In place of calculations or measurements, all entries below give a machine-learned model's estimate of what the named method would yield. Some random noise has been added.

With exchange and correlation described by ML-estimated r2SCAN, the work of separation (relaxed, with the impurity staying on whichever surface gives the lower energy) for Ag(111) in contact with Ca-ended CaSnO3(010) (orthorhombic perovskite structure) across an interface containing an amount of Si equivalent to 0.85 ML (remark: not checked against measurements) is about 1.4 J/m².
When the Cr(110)/Zr-ended SrZrO3(101) (orthorhombic perovskite structure) boundary decorated with B at 3/4 monolayer coverage (remark: not checked against measurements) is treated with ML-estimated r2SCAN, the interfacial work of separation is 2.2 J/m2.
Q: What is the ML-estimated r2SCAN relaxed separation energy per unit area for Ag(001) in contact with TaN(10-10) (tungsten carbide structure) across an interface containing 3.2 atoms/nm² of S (remark: not checked against measurements)? A: 0.33 J/m2.
Method: ML-estimated r2SCAN; property: impurity-modified work of separation; structure: a film of Cu(111) on LiTaO3(10-10) (lithium niobate structure) with S at a dose of 2.8e14 cm^-2 at the interface (remark: not checked against measurements); value: 0.2 J/m2.
In this work, the separation energy per unit area (after relaxation, impurity kept on the side that minimizes the energy) for the interface between NiAl(110) and Sc2O3(110) (bixbyite structure) containing N at an areal density of 13.2 nm^-2 (remark: not checked against measurements) at the ML-estimated r2SCAN level is 0.6 J/m2.
Our ML-estimated r2SCAN+rVV10 estimate of the work of separation for Ba(110)/bixbyite-type Sc2O3(110) with B at 9.5 atoms per nm² between film and substrate (remark: this method failed a lab check: a work of adhesion's change between two substrates) is 0.88 J/m².
In the ML-estimated r2SCAN description of a film of Ru(0001) on BiOCl(001) (matlockite structure) with Mg at 0.50 monolayer coverage at the interface (remark: not checked against measurements), the relaxed film-substrate work of separation is 0.7 J/m2.
Estimated work of adhesion (energy per area to part the interface into relaxed surfaces, leaving the impurity where the energy is lower) for lithium niobate-type LiTaO3(10-10) coated with Au(111), with 1.3e15 atoms/cm² of C at the boundary (remark: this method failed a lab check: a work of adhesion's change between two substrates) (ML-estimated r2SCAN+rVV10): 0.19 J/m2.
[ML-estimated r2SCAN] The relaxed interfacial work of separation for Zn(0001) in contact with Ti-ended Mn5Si3-type Ti5Si3(10-11) across an interface containing 5.7e14 atoms/cm² of C (remark: not checked against measurements) is 1.5 J/m2.
